Machine-learning estimates, not calculations

Task: estimate the ML-HSE06 result for Al on Mg's site next to interstitial O in MgO [Fm-3m] (remark: shallow levels aren't counted).
Answer: transition level ε(1+/1-) measured from the VBM 4 eV

Q: What does ML-estimated HSE06 give for Li on Al's site next to interstitial Co in theta-Al2O3 [C2/m] (remark: shallow levels aren't counted)?
A: The transition level ε(1+/0) measured from the VBM is 0.78 eV.

Task: estimate the ML-estimated HSE06 result for a vacancy of O next to interstitial Li in alpha-quartz SiO2 [P3221] (remark: shallow levels aren't counted).
Answer: transition level ε(0/1-) measured from the VBM 6.63 eV

Task: estimate the ML-estimated HSE06 result for Ca on B's site next to N on B's site in h-BN [P63/mmc] (remark: shallow levels aren't counted).
Answer: transition level ε(2+/1+) measured from the VBM 0.37 eV

Q: What does ML-HSE06 give for Li on Ga's site next to Zr on Ga's site in wurtzite GaN [P63mc] (remark: shallow levels aren't counted)?
A: The transition level ε(1+/0) measured from the VBM is 0.13 eV.

Task: estimate the ML-predicted HSE06 result for the O<sub>i</sub>–F<sub>i</sub> center in beta-Ga<sub>2</sub>O<sub>3</sub> [C2/m] (remark: shallow levels aren't counted).
Answer: transition level ε(1+/0) measured from the VBM 0.98 eV

Task: estimate the ML-estimated HSE06 result for B on Si's site next to a vacancy of Si in β-Si3N4 [P63/m] (remark: shallow levels aren't counted).
Answer: transition level ε(1-/2-) measured from the VBM 1.78 eV

Task: estimate the ML-estimated HSE06 result for the O<sub>i</sub>–Cu<sub>Hf</sub> center in baddeleyite-type HfO<sub>2</sub> (remark: shallow levels aren't counted).
Answer: transition level ε(1-/2-) measured from the VBM 2.21 eV

Task: estimate the ML-estimated HSE06 result for the S<sub>O</sub>–Ba<sub>Zr</sub> center in monoclinic O<sub>2</sub>Zr (remark: shallow levels aren't counted).
Answer: transition level ε(2+/0) measured from the VBM 2.09 eV

Q: What does ML-predicted HSE06 give for the Li<sub>Hf</sub>–Be<sub>Zr</sub> center in ordered Hf<sub>0.5</sub>Zr<sub>0.5</sub>O<sub>2</sub> [Pc] (ordered arrangement of the alloy atoms) (remark: shallow levels aren't counted)?
A: The transition level ε(3-/5-) measured from the VBM is 2.22 eV.

Task: estimate the estimated HSE06 result for the K<sub>W</sub>–Cl<sub>Se</sub> center in 2H-Se<sub>2</sub>W (remark: shallow levels aren't counted).
Answer: transition level ε(1+/0) measured from the VBM 0.03 eV

Q: What does ML-estimated HSE06 give for the S<sub>O</sub>–C<sub>In</sub> center in c-In<sub>2</sub>O<sub>3</sub> (remark: shallow levels aren't counted)?
A: The transition level ε(3+/1+) measured from the VBM is 1.49 eV.

Q: What does ML-estimated HSE06 give for C on Zn's site next to Cl on Te's site in ZnTe [F-43m] (remark: shallow levels aren't counted)?
A: The transition level ε(1-/2-) measured from the VBM is 2.17 eV.

Task: estimate the ML-predicted HSE06 result for the Sc<sub>Si</sub>–O<sub>C</sub> center in 4H-CSi (remark: shallow levels aren't counted).
Answer: transition level ε(0/1-) measured from the VBM 2.76 eV

Q: What does ML-HSE06 give for the F<sub>P</sub>–Al<sub>In</sub> center in zincblende InP [F-43m] (remark: shallow levels aren't counted)?
A: The transition level ε(2+/0) measured from the VBM is 0.94 eV.

Task: estimate the surrogate HSE06 result for the I<sub>O</sub>–Cd<sub>Ga</sub> center in GaInO<sub>4</sub>Zn [P2/m] (ordered arrangement of the alloy atoms) (remark: shallow levels aren't counted).
Answer: transition level ε(4+/2+) measured from the VBM 0.18 eV

Q: What does ML-estimated HSE06 give for the Cu<sub>i</sub>–B<sub>Sc</sub> center in bixbyite O<sub>3</sub>Sc<sub>2</sub> (remark: shallow levels aren't counted)?
A: The transition level ε(1-/2-) measured from the VBM is 5.5 eV.

Q: What does ML-estimated HSE06 give for In on Hf's site next to Zr on Si's site in HfSiO4 [I41/amd] (remark: shallow levels aren't counted)?
A: The transition level ε(0/1-) measured from the VBM is 0.68 eV.

Task: estimate the ML-HSE06 result for the S<sub>O</sub>–N<sub>O</sub> center in rutile GeO<sub>2</sub> [P4<sub>2</sub>/mnm] (remark: shallow levels aren't counted).
Answer: transition level ε(4+/3+) measured from the VBM 0.28 eV

Task: estimate the ML-HSE06 result for the Ge<sub>Ti</sub>–Fe<sub>Ti</sub> center in rutile O<sub>2</sub>Ti (remark: shallow levels aren't counted).
Answer: transition level ε(1-/2-) measured from the VBM 3.12 eV

Q: What does estimated HSE06 give for the v<sub>C</sub>–B<sub>C</sub> center in cubic diamond (C) (remark: shallow levels aren't counted)?
A: The transition level ε(2-/3-) measured from the VBM is 4.78 eV.

Q: What does ML-HSE06 give for the W<sub>Zn</sub>–Ta<sub>Zn</sub> center in cubic SZn (remark: shallow levels aren't counted)?
A: The transition level ε(2+/1+) measured from the VBM is 1.56 eV.

Q: What does ML-estimated HSE06 give for the F<sub>As</sub>–Al<sub>In</sub> center in CuAu-type In<sub>0.5</sub>Ga<sub>0.5</sub>As (ordered arrangement of the alloy atoms) (remark: shallow levels aren't counted)?
A: The transition level ε(2+/0) measured from the VBM is 0.46 eV.

Q: What does estimated HSE06 give for the Mn<sub>i</sub>–Li<sub>Al</sub> center in wurtzite AlN [P6<sub>3</sub>mc] (remark: shallow levels aren't counted)?
A: The transition level ε(0/1-) measured from the VBM is 3.36 eV.

Task: estimate the estimated HSE06 result for Cd on Si's site next to a vacancy of O in ZrSiO4 [I41/amd] (remark: shallow levels aren't counted).
Answer: transition level ε(1+/0) measured from the VBM 0.93 eV

Q: What does ML-HSE06 give for the v<sub>Zn</sub>–Re<sub>Zn</sub> center in zincite (OZn) (remark: shallow levels aren't counted)?
A: The transition level ε(1+/0) measured from the VBM is 2.07 eV.

Q: What does ML-predicted HSE06 give for the Cu<sub>i</sub>–Ag<sub>Si</sub> center in diamond cubic Si [Fd-3m] (remark: shallow levels aren't counted)?
A: The transition level ε(0/1-) measured from the VBM is 0.75 eV.